Properties predicted by machine learning for real and hypothetical materials (not calculations):

Within ML-r2SCAN, monoclinic Sc8IrPd2 in C2/m, no. 12 is found to have an elastic constant C44 of 37 GPa.

tetragonal La3ZrN4 in I41/acd, no. 142 was studied in ML-r2SCAN, where its elastic constant C44 equals 72 GPa.

rhombohedral Sr9Al9Pt4Au2 in R-3m, no. 166 was studied in ML-r2SCAN, where its elastic constant C44 equals 28 GPa.

orthorhombic Fe2SiZn in Pmma, no. 51 was studied in ML-r2SCAN, where its elastic constant C44 equals 77 GPa.

orthorhombic Er12Cu7Ir6Pt9 in Cmmm, no. 65 was studied in ML-r2SCAN, where its elastic constant C44 equals 61 GPa.

tetragonal La2Th2Fe2B9N in P4/mmm, no. 123 was studied in ML-r2SCAN, where its elastic constant C44 equals 104 GPa.

Within ML-r2SCAN, orthorhombic Sr2Pd3Au in Imm2, no. 44 is found to have an elastic constant C44 of 28 GPa.

Within ML-r2SCAN, orthorhombic Ca3Hf4Si5C in Pmmm, no. 47 is found to have an elastic constant C44 of 60 GPa.

triclinic Ba4La2N in P1, no. 1 was studied in ML-r2SCAN, where its elastic constant C44 equals 8 GPa.

tetragonal ZrRu2ZnGe in P4/nmm, no. 129 was studied in ML-r2SCAN, where its elastic constant C44 equals 39 GPa.

hexagonal LaCuSn in P-62m, no. 189 was studied in ML-r2SCAN, where its elastic constant C44 equals 47 GPa.

monoclinic Co2GeP in P21, no. 4 was studied in ML-r2SCAN, where its elastic constant C44 equals 106 GPa.

V2WAl in P4/mmm was studied in ML-r2SCAN, where its elastic constant C44 equals 117 GPa.

Within ML-r2SCAN, trigonal Ta4Nb4V in P3m1, no. 156 is found to have an elastic constant C44 of 46 GPa.

orthorhombic EuCdSnS4 in Ama2, no. 40 was studied in ML-PBEsol+U, where its elastic constant C44 equals 21 GPa.

monoclinic LaYCo2Si2C in C2/m, no. 12 was studied in ML-r2SCAN, where its elastic constant C44 equals 81 GPa.